# Learned estimates of DFT results for real and hypothetical materials (not calculations)

AlPt<sub>2</sub>O<sub>6</sub> (space group P-31m); ML-DFT-r2SCAN; hydrostatic bulk modulus 213 GPa